Estimated by a model fitted to DFT

compound & theory & remark & ideal work of separation [J/m²] \\
\hline
Ni$_{3}$Ge(110)/trigonal SiO$_{2}$(10$\bar{1}$0) & estimated r2SCAN+rVV10 & this method failed a lab check: work of separation & 2.53 \\
PtSi(101)/Ni$_{2}$Si(101) & estimated r2SCAN+rVV10 & - & 3.57 \\